compound & space group & system & theory & remark & result \\
\hline
brucite-type Fe(OH)$_{2}$ & - & - & ML-r2SCAN+U & - & lead of parallel spins over the best other order -13 meV per magnetic atom \\
V4SiPdPtPbO16 & P21/m & - & ML-r2SCAN+U shifted to the HSE06 gap & - & onset of direct absorption at 1 per μm 2.46 eV \\
MgCdTi$_{2}$O$_{6}$ & R3 & - & ML-HSE06 & - & reflectance below the gap 0.129 \\
CrO$_{3}$ & Pnma & - & ML-r2SCAN+rVV10 & - & predicted gap slope with log volume 0.74 eV \\
Mg$_{4}$MnPt$_{5}$ & P4/mmm & - & ML-r²SCAN & - & universal anisotropy index 0.82 \\
SrCd$_{2}$O$_{3}$ & Immm & - & ML-HSE06 & - & predicted least direct gap 2.42 eV \\
Cu2CdGeSe4 & I-42m & As on Ge's site, in the growth that favours it most & ML-r2SCAN with HSE06 band edges & further charges may be stable & formation energy with Fermi level at valence band top (charge 0) 1.26 eV \\
Pd2Ga2TiHfO8 & C2/m & - & ML-r2SCAN+U & - & predicted least direct gap 0.76 eV \\
CaAl$_{5}$FeMo$_{3}$Pd$_{18}$ & P3m1 & - & ML-r²SCAN & - & daylight through a 10 nm film 20.3 % \\
Zn6PtAl & I4/mmm & - & ML-r²SCAN & - & lowest plasma frequency 6.48 eV \\
ErSCl & Pmmn & - & ML-r2SCAN+rVV10 & - & elastic constant (C66) 37.6 GPa \\
YIr$_{6}$Ga$_{5}$ & Cmmm & - & ML-r²SCAN & - & interband ε2 (2 eV) 17.0 \\
ThNF & P4/nmm & Th self-interstitial, in the growth environment that most promotes this defect & ML-r2SCAN+rVV10 with HSE06 band edges & further charges may be stable & formation energy with Fermi level at valence band top (charge +2) 1.93 eV \\
La$_{3}$Y$_{4}$ & I4/mmm & - & ML-r²SCAN & - & elastic constant (C66) 14.8 GPa \\
Be2AlSi6AgTe7 & I-42m & at 300 K & ML-r2SCAN+rVV10 & - & median lifetime (heat carriers) 26.6 ps \\
Cs$_{2}$ZnI$_{4}$ & P2$_{1}$/m & - & ML-r2SCAN+rVV10 shifted to the HSE06 gap & - & Abbe number 23.7 \\
IrMnP$_{2}$O$_{7}$ & P2$_{1}$/c & neutral O vacancy & ML-r2SCAN+U & - & change of the net moment by a vacancy 0.004 μB \\
Ti$_{3}$In$_{4}$FePb$_{5}$S$_{17}$(11$\bar{2}$0) surface & P6$_{3}$ & from the bulk band edges & ML-r²SCAN & - & electron affinity 4.08 eV \\
Pt(001) on a Ga-terminated Ti$_{2}$GaC(0001) (211 MAX type) substrate & - & - & ML-r2SCAN+rVV10 & this method failed a lab check & contact angle 20 degrees \\
TlYSnBr$_{6}$ & P312 & - & ML-r2SCAN+rVV10 shifted to the HSE06 gap & - & refractive index at 589 nm (across c) 2.14 \\
Na$_{16}$Li$_{4}$I$_{5}$Br$_{15}$ & P1 & - & ML-r2SCAN+rVV10 & - & distance to the next conduction band 1.09 eV \\
PuHPCl & R3m & - & ML-r2SCAN+rVV10 & - & distance to the next conduction band of its spin 0.06 eV \\
Zr$_{10}$MnAgSe$_{2}$S$_{8}$ & Cmme & - & ML-r²SCAN & - & longitudinal sound speed 5.49 km/s \\
Ni2Cu3Ga2Sc3Eu & P-6m2 & - & ML-r²SCAN & - & interband ε2 (1.5 eV) 20.0 \\
NaPu4O12 & Immm & - & ML-r²SCAN & - & density 7.64 g/cm³ \\
Rb$_{3}$ScCr$_{2}$S$_{6}$ & C2/m & - & ML-r²SCAN & - & distance to the next valence band of its spin 0.002 eV \\
Ca3EuSe2S2 & I4/mmm & - & ML-r2SCAN+rVV10 & - & size of the spin polarisation at Fermi level 90.1 % \\
AsSb$_{2}$ & P$\bar{3}$m1 & - & ML-r2SCAN+rVV10 & - & plasmonic quality −ε1/ε2 at 633 nm 1.00 \\
TlMoReO7 & Cmc21 & - & ML-r2SCAN+U & - & strongest infrared line 738 cm-1 \\
Ca$_{3}$CoRhO$_{6}$ & C2/c & - & ML-r2SCAN+U & - & distance to the next conduction band of its spin 0.01 eV \\
K2Fr3H5 & C2/m & - & ML-r2SCAN+rVV10 shifted to the HSE06 gap & - & Abbe number 13.7 \\
Ba$_{9}$Hg$_{6}$Te$_{5}$Se$_{10}$ & P1 & - & ML-r2SCAN+rVV10 shifted to the HSE06 gap & - & refractive index at 589 nm 3.11 \\